However they are worded, all statements below give machine-learned estimates of the named method's results, not calculations or measurements. Some random noise has been added.

This section concerns Si containing the H-on-Si substitution and Fe at a site normally held by Si as nearest neighbours, whose neutral-pair binding energy (positive when the pair is more stable than its separate neutral parts) in ML-predicted HSE06 is 1.48 eV.
[ML-predicted HSE06] The pair binding strength (energy by which the neutral pair lies below its separate neutral constituents) for Si (Fd-3m) with interstitial Hf sitting right next to P at a site normally held by Si is 0.47 eV.
What does ML-predicted HSE06 give for the neutral binding energy (referenced to the two isolated neutral defects, positive if pairing is favoured) of a defect pair in SiGe, ordered as zinc blende (the real alloy is random) with Be at a site normally held by Ge next to interstitial Pd? 1.65 eV.
The defect-defect binding energy obtained with ML-predicted HSE06 for the Al interstitial and the Ga-on-Ge substitution on neighbouring sites in germanium (remark: all defects neutral) is 1.3 eV.
The ML-predicted HSE06 prediction for the total cluster binding energy of the MgZn2V cluster in silicon (remark: all defects neutral) is about 5.7 eV.
Note on a single W atom replacing Si directly beside the B interstitial in silicon: neutral-pair binding energy with ML-predicted HSE06 is 4.2 eV.
ML-predicted HSE06 interstitial-to-cluster binding energy for a dopant-vacancy complex of composition Ga4V in Si (Fd-3m) with a single Ti interstitial attached (remark: all defects neutral): 2.04 eV.
ML-predicted HSE06 predicts the interstitial binding energy (relative to the existing neutral cluster and a distant neutral interstitial, positive if bound) for interstitial Cl attached to the Se2V complex in Si (Fd-3m) to be 3.75 eV.
In the ML-predicted HSE06 description of a pair of adjacent defects in SiGe (F-43m) comprising the Ta_Si substitutional defect and Se substituting for Ge, the binding energy (neutral pair relative to its separate neutral parts, positive if bound) is 1.5 eV.
Evaluating the pair binding energy (neutral charge states, negative if unbound) for Ru at a site normally held by Ge and a single Pd atom replacing Ge on neighbouring sites in germanium with ML-predicted HSE06 gives about 0.02 eV.
In this work, the neutral-pair binding energy (positive when the pair is more stable than its separate neutral parts) for the nearest-neighbour pair of substitutional Fe and Sb substituting for Ge in Ge at the ML-predicted HSE06 level is 1.39 eV.
Q: What is the ML-predicted HSE06 defect binding energy (pair and separate parts all uncharged, positive means bound) for the nearest-neighbour pair of Ga occupying one Si site and the Ba_Ge substitutional defect in SiGe? A: 0.95 eV.
Our ML-predicted HSE06 estimate of the binding energy of the added interstitial for the Ti interstitial bound to a vacancy decorated with two Mg on adjacent substitutional sites in Si (remark: all defects neutral) is 1.8 eV.
We report the ML-predicted HSE06 pairwise binding energy for germanium with La occupying one Ge site sitting right next to Hf at an interstitial site (remark: all defects neutral) as 2.3 eV.
